# Values estimated by a neural network for materials that may not exist (not simulated directly)

| Crystal | Symmetry | Functional | Formation energy [eV atom⁻¹] |
|---|---|---|---|
| Cr$_2$Ru$_5$Zn$_3$ | Cmcm, #63 | ML-DFT (r2SCAN) | 0.0 |
| LaNbF$_6$ | R3, #146 | ML-DFT (r2SCAN) | -3.7 |
| MgCu$_2$Si | Fm$\bar{3}$m, #225 | ML-DFT (r2SCAN) | 0.0 |
| Ba$_2$Te$_3$ | P$\bar{1}$, #2 | ML-r²SCAN+rVV10 | -1.6 |
| Y3Pd8Zn | R3m | ML-DFT (r2SCAN) | -0.7 |
| Lu2Mo4O15 | P21/c | ML-DFT (r2SCAN) | -2.6 |
| CaHf$_2$ZrN$_4$ | Imma, #74 | ML-DFT (r2SCAN) | -1.9 |
| Li2CeP2 | P-3m1 | ML-DFT (r2SCAN) | -1.2 |